| Crystal | Symmetry | Method | Result |
|---|---|---|---|
| AlGe₃Rh₂Zr₂ | Cm, No. 8 | ML-r2SCAN meta-GGA | cohesive energy 5.45 eV/atom |
| C3H16N2O8Cl2 | C2/c | ML-HSE06 hybrid DFT | estimated band gap with spin-orbit coupling 7.29 eV |